Properties predicted by machine learning for real and hypothetical materials (not calculations).

Formula & Space group & Case & Functional & Remark & Result \\
\hline
tetragonal Zn$_2$AlPN$_4$ & No. 82 & antisite N on the Zn sublattice (N$_{Zn}$) & ML-r²SCAN with HSE06 band edges & further charges may be stable & (1−/0) acceptor level above the valence band 2.51 eV \\
Fm-3m Cu(100) on Cmc21 Ca3Ti2O7(100), fit 2 & - & - & ML-r²SCAN+rVV10 with HSE06 band edges & this method failed a lab check & Schottky barrier height for electrons 0.74 eV \\
fluorite CaF$_2$(110) grown on orthorhombic InVO$_4$(001) & - & - & ML-r²SCAN+rVV10 with HSE06 band edges & - & VBO (CaF$_2$ − InVO$_4$) -2.17 eV \\
a-SiWO$_x$ (Si:W = 75:25) & - & - & ML-r²SCAN+rVV10 & a learned potential made the glass & Young's modulus of elasticity 51.2 GPa \\
monoclinic K(H$_3$PO$_4$)(H$_2$PO$_4$) & No. 14 & - & ML-r2SCAN & without LO-TO splitting & highest Γ-point phonon frequency 3193 cm-1 \\
a-SnInAlO$_x$ (Sn:In:Al = 63:26:11) & - & - & ML-r2SCAN & a learned potential made the glass & total dielectric constant (electronic + ionic) 14.5 \\
Hg0.375Cd0.625S0.625Se0.375/GaAs on GaAs0.6875P0.3125(001) & - & - & ML-HSE06 + spin-orbit coupling & this method failed a lab check & CBO (GaAs − Hg$_{0.375}$Cd$_{0.625}$S$_{0.625}$Se$_{0.375}$) 1.03 eV \\
hexagonal Ni$_3$InGaGe(20-21) & No. 187 & - & ML-r2SCAN & - & E$_{surf}$ 1.46 J/m² \\
orthorhombic Pt$_5$ZnGa$_6$(100) & No. 71 & - & ML-r2SCAN & - & DFT-r2SCAN adsorption energy of atomic sulfur -0.90 eV \\
orthorhombic SrCu$_2$Se$_2$(210) & No. 62 & from the bulk band edges & ML-r²SCAN+rVV10 & - & ionization energy 4.11 eV \\
rhombohedral LiPtF$_5$ & No. 161 & H interstitial defect (H$_{i}$) & ML-HSE06 & further charges may be stable & (0/1+) donor level above the valence band 2.08 eV \\
cubic Zn$_3$BeTe$_4$ & No. 215 & H interstitial defect (H$_{i}$) & an ML model of the study of a defect (r²SCAN+rVV10, against HSE06's band edges) & further charges may be stable & defect formation energy at mid-gap under the most favorable growth conditions 1.62 eV \\
orthorhombic YSi(010)/triclinic Te$_3$SeO$_8$(001) & - & - & ML-r²SCAN+rVV10 with HSE06 band edges & this method failed a lab check & Schottky barrier height for electrons 1.02 eV \\
tetragonal NiIrGaAl & No. 99 & - & ML-r2SCAN & - & plasma frequency 5.35 eV \\
SrUNi2Bi2 & I-42d & (001) surface, from the bulk band edges & ML-r2SCAN & - & ionization energy 3.31 eV \\
tetragonal RaCN$_2$(310) & No. 140 & - & ML-RPBE & - & RPBE-calculated nitrogen adsorption energy ΔE_N* 2.17 eV \\